Estimates, from a fitted model

Columns: ML-estimated band gap energy [electronvolts]; ML-estimated thermal conductivity k [W/(m K)]; ML-estimated formation enthalpy per atom [eV/atom]; ML-estimated bulk modulus [GPa]
CsSr0.98Tm0.02Br0.29Cl2.71 = 7.32, 0.8, -2.6, 21.9
Cs0.95Rb0.05YbCl3 = 2.74, 0.8, -2.5, 25.4
ZnSi0.01Ge0.99P2 = 2.02, 28, -0.28, 80
RbNdGeS4 = 3.21, 1.0, -1.5, 25.4
Mn2Cu2PdF12 = 2.30, 2.1, -2.1, 42.3
ErY3Se6 (erbium yttrium selenide) = 1.64, 1.3, -2.1, 64
WO2.69F0.31 [Pm-3m] = 3.31, 5.7, -2.3, 138
Bi3YSeO9 = 3.02, 1.1, -1.7, 85
Tl2MgGe0.85Sn0.15Se4 = 1.55, 0.45, -0.65, 25.9
GaSe0.5Te0.5 [P-6m2] = 1.63, 8, -0.69, 31.5
La3Al0.03Ga0.97CuSe7 = 1.90, 0.8, -1.7, 57
Bi3SbS7 = 1.29, 0.76, -0.30, 33.2
MnNi10B6O18F4 = 3.60, 4.8, -2.0, 147
Cu2ZnGe0.87Si0.13Se4 = 1.44, 2.6, -0.45, 68
Rb4PtBr6 (rubidium platinum bromide) = 2.19, 0.49, -1.5, 13.8
Cd7GeSe5I = 1.50, 1.0, -0.55, 42.5